README: all listed values are machine-learned estimates of what the stated method would give and should not be cited as calculations or measurements. Some random noise has been added.

The entry for WSi-ended W5Si3-type W5Si3(110) coated with CoAl(110), with 0.42 ML of Cr at the boundary (remark: this method has passed no lab check, and failed one on pairs that react) records the surrogate r2SCAN+rVV10 relaxed separation work as 3.8 J/m2.
The surrogate HSE06 result for the binding energy (energy released when two neutral defects form a neutral pair) of the Sc_Sn substitutional defect and the Au interstitial on neighbouring sites in SnO (P4/nmm) is about 0.5 eV.
Evaluating the work of separation after relaxation for an overlayer of Cr(110) on VN(110) (rock salt structure) with O impurities at 8.4e14 cm⁻² at the buried interface (remark: not checked against measurements) with surrogate r2SCAN gives 1.6 J/m2.
As for an interstitial Ru atom at the interface that Si(111) forms with Cr3Ga (remark: an idealized interface), the interface segregation energy with surrogate r2SCAN comes out at -3.0 eV.
The surrogate r2SCAN result for the relaxed separation energy per unit area of In(101) bonded to paratellurite-type TeO2(101) with H at 1.33 monolayer coverage in between (remark: not checked against measurements) is 0.1 J/m2.
Surrogate HSE06 puts the neutral-interstitial binding energy for the Ga2V complex in germanium with one Cu atom in an interstitial position attached at 2.92 eV.
The surrogate HSE06 prediction for the neutral binding energy (referenced to the two isolated neutral defects, positive if pairing is favoured) of a single B interstitial and the Ca-on-Si substitution in adjacent positions in the SiGe lattice is 3.6 eV.
Evaluating the work of adhesion (energy per area to part the interface into relaxed surfaces, leaving the impurity where the energy is lower) for Re(0001) on TiO2(101) (rutile structure) with 12.0 F atoms per square nanometre between them (remark: this method failed a lab check: a work of adhesion's change between two substrates) with surrogate r2SCAN+rVV10 gives 0.9 J/m2.
Q: What is the surrogate HSE06 neutral complex binding energy for one O atom in an interstitial position immediately neighbouring Nb occupying one Si site in silicon? A: 1.7 eV.
Surrogate r2SCAN predicts the relaxed separation energy per unit area for Ni(001) on bixbyite-type In2O3(110) with an amount of O equivalent to 0.08 ML trapped beneath the film (remark: not checked against measurements) to be about 1.6 J/m².
For the segregation energy (final minus initial energy as the dopant leaves the semiconductor interior for the best interface site) of S at an interstitial site at the interface between Mo and Ge(110) (remark: an idealized interface), surrogate r2SCAN yields -2.3 eV.
The work of separation (relaxed, with the impurity staying on whichever surface gives the lower energy) obtained with surrogate r2SCAN+rVV10 for a film of TiN(001) on Ru-ended RuSi(111) (caesium chloride structure) with 1.0e15 atoms/cm² of Cl at the interface (remark: this method has passed no lab check, and failed one on pairs that react) is about 1.9 J/m2.
Entry for an interface between ErSi and Si(110) containing Fe at an interstitial site (remark: an idealized interface): surrogate r2SCAN segregation energy (negative when the best interface site is more stable than a site inside the semiconductor) = -1.76 eV.
Question: For rock salt-type LiF(110) covered first with 4.5 atoms of Mg per square nanometre and then with In(101) (remark: not checked against measurements), what is the relaxed separation energy per unit area in surrogate r2SCAN? Answer: 0.7 J/m².
We consider the RuAl(110)/YF3(001) (β-YF3 structure) boundary decorated with 5.7 O atoms per square nanometre (remark: this method failed a lab check: a work of adhesion's change between two substrates), for which the surrogate r2SCAN+rVV10 relaxed work of separation (impurity left on the energetically preferred surface) is 1.0 J/m².
Note on one Mo atom in an interstitial position sitting between the Cu (fcc) film and the Si(111) surface (remark: an idealized interface): segregation energy (best interface site versus semiconductor bulk, negative values favour pile-up) with surrogate r2SCAN is -1.17 eV.
